Approximate values: calculated results with some random noise added.

Modelling a complex of F replacing O and an O vacancy in rutile (TiO2) (remark: sensitive to the host's soft mode) with approximate DFT-HSE06, one finds that the binding energy Eb for neutral defects (energy released on pairing) is -0.40 eV.
For a system consisting of YSi on a c-BN(110) substrate (remark: this method failed its lab check), the approximate r2SCAN with HSE06 band edges electron barrier height is 3.1 eV.
The approximate r2SCAN+rVV10 with HSE06 band edges conduction band step from HfSe3 to BiOCl for a vertical BiOCl/HfSe3 heterostructure of monolayers is -0.11 eV.
The short answer is that the approximate DFT-r2SCAN E_mig along [0 1 0] for the Mo–vacancy pair moving on the Ni sublattice in orthorhombic NiSi (nickel silicide) (Pnma, orthorhombic) is 2.48 eV.
Modelling the Sb-doped a-Ti0.50Si0.50/Si contact (sample 14, dopant on Si site 4 in plane 3, with 4 Si neighbors) with approximate r2SCAN (VASP, relaxed), one finds that the n-SBH change is -0.06 eV.
This section concerns an InxGa1−xP (x = 0.4375)/In0.1875Ga0.8125P0.8125Sb0.1875 heterostructure (substrate: GaAs(001)), whose valence band step from In0.1875Ga0.8125P0.8125Sb0.1875 to In0.4375Ga0.5625P in approximate HSE06 + spin-orbit coupling is about -0.5 eV.
System: a Σ19(331) grain boundary in Ir with O in hole 1; functional: approximate DFT-r2SCAN; energy of segregation per defect: -1.49 eV.
For the metastable E(1-/0) - E_VBM for a complex of Ga replacing Sn and N replacing O in alpha-SnO, the approximate DFT-r2SCAN value is about 0.2 eV.
This section concerns the ThRh3(100) [Pm-3m]/ScPtSb(100) [F-43m] interface (remark: this method failed a lab check: a barrier's change between two metals on one substrate), whose hole barrier height in approximate r2SCAN+rVV10 with HSE06 band edges is about -0.64 eV.
Checked the approximate DFT-HSE06 binding energy Eb for neutral defects (energy released on pairing) for a complex of F replacing O and Hf replacing Zr in monoclinic ZrO2 and got -0.5 eV.
We consider Si-site As at the junction of amorphous Ti0.50(Si,Ge)0.50 with Si0.5Ge0.5 (sample no. 7, layer 3, site no. 1, local environment: 3 Ge, 1 Si), for which the approximate r2SCAN (VASP, relaxed, k points: 4) n-SBH change is -0.85 eV.
